Neural-network predictions for known or invented materials (not calculations):

According to ML-r2SCAN+rVV10, Pnma Ni2Si(101) on R-3m SrZrN2(10-14) (remark: this method failed a lab check) has a work of separation W<sub>sep</sub> of 2.10 J/m^2.
At the ML-r2SCAN+rVV10 level, an orthorhombic Li<sub>2</sub>PdO<sub>2</sub>(001)/tetragonal Ba<sub>3</sub>TiS<sub>5</sub>(001) stack (remark: this method failed a lab check) shows a work of separation W<sub>sep</sub> of 0.75 J/m^2.
According to ML-r2SCAN+rVV10, a hexagonal BaAg<sub>5</sub>(0001)/hexagonal Mg(0001) stack (remark: this method failed a lab check) has a work of separation W<sub>sep</sub> of 1.64 J/m^2.
According to ML-r2SCAN+rVV10, P2/c Lu2WO6(001) on F-43m ScAuSn(110) (remark: this method failed a lab check) has a work of separation W<sub>sep</sub> of 1.79 J/m^2.